Estimated by a model fitted to DFT

{"formula": "Fd-3m ScNi2(110) on Fm-3m LiBr(100)", "xc": "ML-estimated r²SCAN+rVV10", "remark": "this method failed a lab check: work of separation", "separation work [J/m^2]": 0.78}
{"formula": "Nb5Se4 (100) [I4/m]/PbSe (110) [Fm-3m]", "xc": "ML-estimated r²SCAN+rVV10", "remark": "this method failed a lab check: work of separation", "separation work [J/m^2]": 0.36}
{"formula": "Zr3O (0001) [R-3c]/PtSe2 (0001) [P-3m1]", "xc": "ML-estimated r²SCAN+rVV10", "separation work [J/m^2]": 2.35}
{"formula": "Tl(0001) on SiO2(100) (rutile structure)", "xc": "ML-estimated r²SCAN+rVV10", "remark": "this method failed a lab check: a work of adhesion's change between two substrates", "ideal work of separation (W_sep) [J/m^2]": 0.45}
{"formula": "interface between In (101) and Pd-terminated PdCoO2 (0001)", "xc": "ML-estimated r²SCAN+rVV10", "remark": "this method has passed no lab check, and failed one on pairs that react", "ideal work of separation (W_sep) [J/m^2]": 3.59}
{"formula": "CaAg (001) [Cmcm]/Pa (110) [I4/mmm]", "xc": "ML-estimated r²SCAN+rVV10", "separation work [J/m^2]": 2.11}
{"formula": "RbGeI3 (110) [Pm-3m]/Pb2ZrTiO6 (100) [I4mm] [perovskite (110)]", "xc": "ML-estimated r²SCAN+rVV10", "separation work [J/m^2]": 0.91}
{"formula": "interface between Li (110) and C49-structured TiSi2 (010)", "xc": "ML-estimated r²SCAN+rVV10", "remark": "this method has passed no lab check, and failed one on pairs that react", "ideal work of separation (W_sep) [J/m^2]": 1.92}